Surrogate-model predictions

| formula | system | functional | remark | result |
|---|---|---|---|---|
| 4H-silicon carbide | complex of B at the C position and the Cu interstitial | ML-DFT-HSE06 | shallow levels aren't counted | (1+/0) defect level above the top of the valence band 0.26 eV |
| m-hafnia | complex of the Cu interstitial and the Fe interstitial | ML-estimated DFT-HSE06 | shallow levels aren't counted | (4+/3+) defect level above the top of the valence band 1.8 eV |
| monoclinic gallium(III) oxide | complex of Sr at the Ga position and Zr at the Ga position | ML-estimated DFT-HSE06 | shallow levels aren't counted | (1+/0) defect level above the top of the valence band 0.6 eV |